Machine-learning estimates

[ML-r2SCAN meta-GGA] RhTiAs(101) surface (space group P4_1, tetragonal): surface formation energy = 1.67 J/m²
[ML-r2SCAN meta-GGA] Fe62Sr22Mo7Si9 amorphous alloy (at.%) (remark: a learned potential made the glass; the modulus is about 15% above a fully relaxed glass's): Young's modulus = 58 GPa
[ML-r2SCAN meta-GGA] a-Ni57Al24B8Te11 (at.%) (remark: a learned potential made the glass; the modulus is about 15% above a fully relaxed glass's): Young's modulus = 97 GPa
[ML-r2SCAN meta-GGA] CaMn2BeTe4(103) surface (space group I-4, tetragonal): surface formation energy = 0.36 J/m²
[ML-r2SCAN, quasi-harmonic to first order] ScPtPd2 (space group Cmcm, orthorhombic): α_V/3 at room temperature (r2SCAN) = 11.1 ppm/°C
[ML-r2SCAN+rVV10] Zr5Te4 (space group I4/m), (110) surface: surface formation energy = 0.67 J/m²
[ML-r2SCAN with HSE06 band edges] Bi2GeO5 (space group Cmc21), interstitial H, in the growth that favours it most (remark: further charges may be stable): E_form (E_F at midgap) = 0.35 eV
[ML-r2SCAN meta-GGA] Pt3In on GaSb(110): areal energy density of the interface = -0.07 J/m²
[ML-r2SCAN+rVV10] a-Bi25Te51Se24 (at.%) (remark: a learned potential made the glass): Young's modulus = 20.9 GPa
[ML-r2SCAN meta-GGA] La5Sc2Si (space group Pbam, orthorhombic): bulk modulus = 35.9 GPa
[ML-r2SCAN meta-GGA] CaPtSi3(001) surface (space group I4mm, tetragonal): work function φ = 3.63 eV
[ML-r2SCAN+rVV10] Mn4TeS3(02-21) surface (space group R-3m, rhombohedral): surface formation energy = 0.59 J/m²
[ML-r2SCAN meta-GGA] Be9Si2CN10 (space group P-1, triclinic), temperature: 300: average LTC at room temperature excluding isotope scattering, from r2SCAN Boltzmann transport calculations = 68 W m-1 K-1
[ML-r2SCAN+rVV10 with HSE06 band edges] monolayer SnO on TaC(100) (remark: this method failed a lab check): Φ_Bn = 1.30 eV
[ML-r2SCAN+rVV10] CsRb2Cd2Cl7 (space group I4/mmm, tetragonal): hole eff. mass = 1.99 m0
[ML-r2SCAN meta-GGA] Ni36Fe34Zr12B18 amorphous alloy (at.%) (remark: a learned potential made the glass; the modulus is about 15% above a fully relaxed glass's): Young's modulus = 140 GPa